| compound | functional | unrelaxed separation energy per unit area [J/m²] |
|---|---|---|
| monolayer arsenene on Ru(0001) | ML-r2SCAN+rVV10 | 2.0 |
| CoSi2 (111)/1L-BiOBr junction | ML-r2SCAN+rVV10 | 0.3 |
| NbC (100)/1L-WSe2 junction | ML-r2SCAN+rVV10 | 0.6 |
| Cu3Au (111)/1L-TiS3 junction | ML-r2SCAN+rVV10 | 1.0 |